Learned estimates of DFT results for possibly hypothetical materials (not calculations).

Task: estimate the ML-r2SCAN with hybrid band edges result for the Si₀.₈Ho₀.₂O₁.₉–GaN interface (remark: a learned potential made the glass; this method failed a lab check; 4f levels left out).
Answer: conduction band discontinuity (Si₀.₈Ho₀.₂O₁.₉ relative to GaN) 3.54 eV

Task: estimate the ML-r2SCAN with hybrid band edges result for the Be₀.₅Si₀.₅O₁.₂₉N₀.₁₄–InGaAs₂ interface (remark: a learned potential made the glass; this method failed a lab check).
Answer: conduction band discontinuity (Be₀.₅Si₀.₅O₁.₂₉N₀.₁₄ relative to InGaAs₂) 4.31 eV

Task: estimate the ML-r2SCAN with hybrid band edges result for the Ta₀.₆Al₀.₄O₂.₁–Ge interface (remark: a learned potential made the glass; this method failed a lab check).
Answer: conduction band discontinuity (Ta₀.₆Al₀.₄O₂.₁ relative to Ge) 2.06 eV

Q: What does ML-r2SCAN with hybrid band edges give for the Ga₀.₇Sn₀.₃O₁.₆₅–GaN interface (remark: a learned potential made the glass; this method failed a lab check)?
A: The conduction band discontinuity (Ga₀.₇Sn₀.₃O₁.₆₅ relative to GaN) is -0.53 eV.

Q: What does ML-r2SCAN with hybrid band edges give for the Al₀.₇Zr₀.₃O₁.₆₅–single-layer WSe₂ interface (remark: a learned potential made the glass; this method failed a lab check)?
A: The conduction band discontinuity (Al₀.₇Zr₀.₃O₁.₆₅ relative to WSe₂) is 1.40 eV.

Q: What does ML-r2SCAN with hybrid band edges give for the HfMgO₃–SiGe interface (remark: a learned potential made the glass; this method failed a lab check)?
A: The conduction band discontinuity (HfMgO₃ relative to SiGe) is 2.20 eV.

Q: What does ML-r2SCAN with hybrid band edges give for the Tm₀.₇Al₀.₃O₀.₉₁N₀.₃₉–InAlAs₂ interface (remark: a learned potential made the glass; this method failed a lab check; 4f levels left out)?
A: The conduction band discontinuity (Tm₀.₇Al₀.₃O₀.₉₁N₀.₃₉ relative to InAlAs₂) is 1.47 eV.

Task: estimate the ML-r2SCAN with hybrid band edges result for the Zn₀.₉Al₀.₁O₁.₀₅–GaN interface (remark: a learned potential made the glass; this method failed a lab check).
Answer: conduction band discontinuity (Zn₀.₉Al₀.₁O₁.₀₅ relative to GaN) -0.39 eV

Q: What does ML-r2SCAN with hybrid band edges give for the Y₀.₇Ca₀.₃O₁.₃₅–GaN interface (remark: a learned potential made the glass; this method failed a lab check)?
A: The conduction band discontinuity (Y₀.₇Ca₀.₃O₁.₃₅ relative to GaN) is 1.36 eV.

Task: estimate the ML-r2SCAN with hybrid band edges result for the Zn₀.₆Ti₀.₄O₁.₀₂N₀.₂₅–GaN interface (remark: a learned potential made the glass; this method failed a lab check).
Answer: conduction band discontinuity (Zn₀.₆Ti₀.₄O₁.₀₂N₀.₂₅ relative to GaN) 0.63 eV

Task: estimate the ML-r2SCAN with hybrid band edges result for the Ti₀.₈Si₀.₂O₁.₂–4H-SiC interface (remark: a learned potential made the glass; this method failed a lab check).
Answer: conduction band discontinuity (Ti₀.₈Si₀.₂O₁.₂ relative to 4H-SiC) -0.05 eV

Task: estimate the ML-r2SCAN with hybrid band edges result for the MgZnO₂–4H-SiC interface (remark: a learned potential made the glass; this method failed a lab check).
Answer: conduction band discontinuity (MgZnO₂ relative to 4H-SiC) -1.26 eV

Task: estimate the ML-r2SCAN with hybrid band edges result for amorphous Nb0.6In0.4O2.1 on GaN (remark: a learned potential made the glass; this method failed a lab check).
Answer: conduction band discontinuity (Nb₀.₆In₀.₄O₂.₁ relative to GaN) 0.50 eV

Task: estimate the ML-r2SCAN with hybrid band edges result for amorphous Ti0.7Zr0.3O2 on monolayer WSe2 (remark: a learned potential made the glass; this method failed a lab check).
Answer: conduction band discontinuity (Ti₀.₇Zr₀.₃O₂ relative to WSe₂) -0.08 eV

Task: estimate the ML-r2SCAN with hybrid band edges result for the Hf₀.₅Zr₀.₅O₁.₄₅P₀.₃₆–Si interface (remark: a learned potential made the glass; this method failed a lab check).
Answer: conduction band discontinuity (Hf₀.₅Zr₀.₅O₁.₄₅P₀.₃₆ relative to Si) 0.95 eV

Task: estimate the ML-r2SCAN with hybrid band edges result for amorphous Hf0.9Ti0.1O2 on GaN (remark: a learned potential made the glass; this method failed a lab check).
Answer: conduction band discontinuity (Hf₀.₉Ti₀.₁O₂ relative to GaN) 1.55 eV

Task: estimate the ML-r2SCAN with hybrid band edges result for the Tb₀.₆Er₀.₄O₁.₅–SiGe interface (remark: a learned potential made the glass; this method failed a lab check; 4f levels left out).
Answer: conduction band discontinuity (Tb₀.₆Er₀.₄O₁.₅ relative to SiGe) 1.92 eV

Q: What does ML-r2SCAN with hybrid band edges give for amorphous VTaO5 on monolayer WSe2 (remark: a learned potential made the glass; this method failed a lab check)?
A: The conduction band discontinuity (VTaO₅ relative to WSe₂) is -0.38 eV.

Q: What does ML-r2SCAN with hybrid band edges, after melting in r2SCAN give for amorphous Cd0.6Hf0.4O1.4 on InP (remark: this method failed a lab check)?
A: The conduction band discontinuity (Cd₀.₆Hf₀.₄O₁.₄ relative to InP) is 0.47 eV.

Q: What does ML-r2SCAN with hybrid band edges give for the Ta₀.₉Zr₀.₁O₁.₄₉N₀.₆₄–Si interface (remark: a learned potential made the glass; this method failed a lab check)?
A: The conduction band discontinuity (Ta₀.₉Zr₀.₁O₁.₄₉N₀.₆₄ relative to Si) is 0.22 eV.

Q: What does ML-r2SCAN with hybrid band edges give for amorphous SnO2 on monolayer WSe2 (remark: a learned potential made the glass; this method failed a lab check)?
A: The conduction band discontinuity (SnO₂ relative to WSe₂) is -1.85 eV.

Q: What does ML-r2SCAN with hybrid band edges give for the HoO₀.₉₁N₀.₃₉–4H-SiC interface (remark: a learned potential made the glass; this method failed a lab check; 4f levels left out)?
A: The conduction band discontinuity (Ho₁O₀.₉₁N₀.₃₉ relative to 4H-SiC) is -0.41 eV.

Task: estimate the ML-r2SCAN with hybrid band edges result for the Si₀.₉Ca₀.₁O₁.₉–GaSb interface (remark: a learned potential made the glass; this method failed a lab check).
Answer: conduction band discontinuity (Si₀.₉Ca₀.₁O₁.₉ relative to GaSb) 3.58 eV

Q: What does ML-r2SCAN with hybrid band edges give for amorphous Tb0.6Si0.4O1.24N0.31 on 4H-SiC (remark: a learned potential made the glass; this method failed a lab check; 4f levels left out)?
A: The conduction band discontinuity (Tb₀.₆Si₀.₄O₁.₂₄N₀.₃₁ relative to 4H-SiC) is 1.05 eV.